Surrogate-model predictions

wurtzite GaN (space group P63mc), Hf on Ga's site next to Mn on Ga's site by estimated HSE06 -> pair binding energy (neutral defects, positive means attraction) 2.22 eV
monoclinic HfO2 (space group P21/c, monoclinic), complex formed by substitutional Lu on the Hf site and N in an interstitial position (Lu_{Hf}–N_{i}) by ML-HSE06 -> pair binding energy (Fermi level at the host's own trapped hole's level, positive means attraction) 0.6 eV
h-BN, complex formed by substitutional Si on the B site and Co in an interstitial position (Si_{B}–Co_{i}) by estimated HSE06 -> pair binding energy (Si_{B}′ + Co_{i}^× ⇌ (Si_{B}–Co_{i})′, positive means attraction) 1.39 eV
4H-SiC, complex formed by substitutional Bi on the Si site and substitutional Ga on the Si site (Bi_{Si}–Ga_{Si}) by ML-HSE06 -> pair binding energy (Bi_{Si}^• + Ga_{Si}′ ⇌ (Bi_{Si}–Ga_{Si})^×, positive means attraction) 0.47 eV
zinc-blende Si0.5Ge0.5 (space group F-43m, cubic), complex formed by substitutional Sn on the Ge site and a Si vacancy (Sn_{Ge}–V_{Si}), an ordered alloy by ML-HSE06 -> pair binding energy (neutral defects, positive means attraction) 0.78 eV
2H-WSe2 (space group P63/mmc), La on W's site next to Sc on W's site by estimated HSE06 -> pair binding energy (La_{W}′ + Sc_{W}′ ⇌ (La_{W}–Sc_{W})′′, positive means attraction) 0.12 eV
InGaZnO4 (space group P2/m, monoclinic), complex formed by substitutional Hf on the In site and substitutional Si on the Zn site (Hf_{In}–Si_{Zn}), an ordered alloy by ML-predicted HSE06 -> pair binding energy (Fermi energy at the valence band edge, positive means attraction) -0.39 eV
AlN, complex formed by substitutional As on the N site and substitutional P on the Al site (As_{N}–P_{Al}) by estimated HSE06 -> pair binding energy (As_{N}^× + P_{Al}^•• ⇌ (As_{N}–P_{Al})^••, positive means attraction) 0.88 eV